Machine-learning estimates, not calculations

According to ML-predicted HSE06, carbon at a hafnium site next to a silicon atom occupying a hafnium site in HfZrO4 (space group Pc) (an ordered alloy) has a binding energy (positive if they attract) (C_Hf(+3) + Si_Hf(+1) → C_Hf–Si_Hf(+4)) of 0.98 eV.

According to ML-HSE06, substitutional selenium on the oxygen sublattice next to yttrium substituting for indium in bixbyite In2O3 (space group Ia-3) has a binding energy when E_F lies at the host's own trapped hole's level of 0.08 eV.